# ML estimates (not simulated directly)

ML-r2SCAN with HSE06 band edges gives TiCu2Al on c-BN(110) (remark: this method failed a lab check) an electron barrier of 2.93 eV. ML-r2SCAN+rVV10 gives a film of SiSe2 (010) (Ibam) on SrS (100) (Fm-3m) (remark: this method failed a lab check) a work of separation of 0.25 J/m². ML-r2SCAN+rVV10 with HSE06 band edges gives the V (110)/Al2SiO5 (101) (andalusite structure) interface an electron barrier of 2.44 eV. ML-r2SCAN gives the Sr2Pd2In (100) surface in P4/mbm, tetragonal a surface energy of 0.76 J/m². an ML model of a dielectric-dependent hybrid + SOC predicts that the junction between LaGa0.75Sc0.25O3 and LaScO3 on a (001) LaScO3 substrate (remark: this method failed a lab check) has an electron barrier from the first layer into the second of -0.01 eV. ML-r2SCAN+rVV10 gives RbNbV2Cl4O6 in Fmm2, orthorhombic a hole mass of 2.89 m_e. ML-r2SCAN+rVV10 gives the CaZn3Se4 (100) surface in P-43m, cubic an ionization potential of 5.71 eV. ML-r2SCAN+rVV10 predicts that Cs2AgSb in F-43m, cubic has an energy of formation of -0.43 eV per atom.